* Mn2Fe3Sb4 (C2/m), (20-1) surface: ML-r2SCAN work function Φ 4.45 eV
* AgCdHf$_{2}$ (P4mm, No. 99), (110) surface plane: ML-r2SCAN γ$_{surf}$ 1.54 J m⁻²
* Rb$_{2}$S$_{6}$Sc$_{2}$Zr (C2/m, No. 12): ML-r²SCAN+rVV10 K$_{0}$ 42.8 GPa
* La$_{5}$SbTe$_{4}$ (I4/mmm, No. 139): ML-HSE06 estimated energy gap 0.00 eV
* amorphous B–O–N (41.9 at.% B, 48.8 at.% O and 9.3 at.% N): ML-r2SCAN (remark: a learned potential made the glass) static relative permittivity 3.85
* Hf(10$\bar{1}$0)–1L WSSe (S side down) interface: ML-r²SCAN+rVV10 unrelaxed W$_{sep}$ 3.25 J m⁻²
* Tl2Pb(SeO4)2·6H2O (P21/c): ML-r2SCAN shear modulus of elasticity 8.2 GPa
* Ir$_{2}$LiSi (Fm$\bar{3}$m, No. 225): ML-r2SCAN plasma frequency 7.49 eV
* 4H-SiC(000$\bar{1}$) with a Mo$_{3}$Ge overlayer: ML-r²SCAN with HSE06 band edges (remark: this method failed a lab check) Schottky barrier height for electrons 1.45 eV
* MoS$_{4}$Sb$_{3}$TcTe (C2, No. 5): ML-r²SCAN+rVV10 K$_{0}$ 49.4 GPa
* ordered Ba$_{0.875}$Ca$_{0.125}$Ga$_{4}$O$_{7}$ (C2, No. 5): ML-r²SCAN and HSE06 static dielectric constant 12.0
* AlBr$_{6}$Tl$_{3}$ (Cmc2$_{1}$, No. 36), migration of the Br vacancy, ion charge: 1, path: the easiest: ML-r²SCAN+rVV10 on a learned potential's paths diffusion barrier 0.31 eV
* Pd$_{7}$RuY$_{2}$Zn$_{9}$Zr$_{7}$ (P$\bar{6}$m2, No. 187), (11$\bar{2}$0) surface plane: ML-r2SCAN γ$_{surf}$ 1.59 J m⁻²
* Zr3Sc3ZnIn2Au3 (Cmmm): ML-r2SCAN (remark: without LO-TO splitting) highest-frequency Γ mode without LO–TO splitting 236 cm^-1
* amorphous La–Ti–Ta–O (18.7 at.% La, 14.8 at.% Ti, 2.5 at.% Ta and 64 at.% O): ML-r²SCAN+rVV10 (remark: a learned potential made the glass) density 5.63 g/cm³
* amorphous Si–Mg–O–N (36.1 at.% Si, 6.9 at.% Mg, 13.1 at.% O and 43.9 at.% N): ML-r²SCAN+rVV10 (remark: a learned potential made the glass) E$_{form}$ -1.49 eV/atom
* amorphous Co38Fe42Zr20: ML-r2SCAN (remark: a learned potential made the glass; the modulus is about 15% above a fully relaxed glass's) elastic modulus 130 GPa
* Ca$_{3}$AsN(110) [Pnma]/BaMg$_{2}$As$_{2}$(0001) [P$\bar{3}$m1]: ML-r²SCAN+rVV10 with HSE06 band edges valence band discontinuity ΔE$_{v}$ (positive if higher in Ca$_{3}$AsN) 0.67 eV
* amorphous Si78La13Ta9 oxide: ML-HSE06 (remark: a learned potential made the glass) estimated bandgap energy with band tails included 5.59 eV
* CaZn$_{2}$As$_{2}$(0001) [P$\bar{3}$m1]/KSmS$_{2}$(10$\bar{1}$4) [R$\bar{3}$m]: ML-r²SCAN+rVV10 with HSE06 band edges (remark: 4f levels left out) valence band discontinuity ΔE$_{v}$ (positive if higher in CaZn$_{2}$As$_{2}$) 2.00 eV
* GaN(0001) with a Fe$_{3}$Si overlayer: ML-r²SCAN with HSE06 band edges (remark: this method failed a lab check) Schottky barrier height for electrons 1.06 eV
* Ag$_{2}$Pd$_{5}$Ti (I4/mmm, No. 139): ML-r2SCAN plasma frequency 3.33 eV
* Ca$_{2}$N$_{3}$Ta (R$\bar{3}$, No. 148), Ta self-interstitial: ML-r²SCAN with HSE06 band edges (remark: further charges may be stable) (1+/0) CTL above the VBM 2.47 eV
* Cd$_{3}$Cl$_{5}$H$_{7}$LiN$_{3}$ (Fd$\bar{3}$m, No. 227), calculated at 300 K: ML-r²SCAN+rVV10 κ$_{lat}$ without phonon-isotope scattering 1.28 W/(m K)
* β-Al$_{0.75}$In$_{0.25}$GaO$_{3}$/β-(Al$_{0.25}$Ga$_{0.75}$)$_{2}$O$_{3}$ heterostructure on β-Al$_{0.75}$Ga$_{1.25}$O$_{3}$($\bar{2}$01): an ML model of a dielectric-dependent hybrid+SOC (remark: this method failed a lab check) conduction band discontinuity ΔE$_{c}$ (positive if higher in β-Al$_{0.5}$Ga$_{1.5}$O$_{3}$) -0.14 eV
* Al(111) on Ta2C(0001) (anti-CdI2 structure): ML-r²SCAN+rVV10 (remark: this method failed a lab check) ideal work of separation (W$_{sep}$) 4.10 J m⁻²
* O$_{8}$Th$_{3}$Zr (P2$_{1}$/c, No. 14), (41$\bar{1}$) surface plane: ML-r2SCAN VBM depth below vacuum 6.16 eV
* Al$_{2}$BeS$_{8}$Si$_{2}$ (P$\bar{3}$, No. 147): ML-r2SCAN static dielectric constant 6.8
* fluorine in aluminum at 550 K: ML-r2SCAN free energy change per solute atom on segregation from the bulk to grain boundaries -0.76 eV
* Sc2MgCSb (P4/mmm): ML-r2SCAN formation energy -0.71 eV/atom
* SiGe (87.5% Ge)/Hg$_{0.5}$Zn$_{0.5}$S$_{0.9375}$Se$_{0.0625}$ heterostructure on Si$_{0.5}$Ge$_{0.5}$(001): ML-HSE06+SOC (remark: this method failed a lab check) valence band discontinuity ΔE$_{v}$ (positive if higher in Si$_{0.125}$Ge$_{0.875}$) 1.32 eV
* MnO$_{6}$SrW (P312, No. 149), (0001) surface plane, from the bulk band edges: ML-HSE06 VBM depth below vacuum 5.25 eV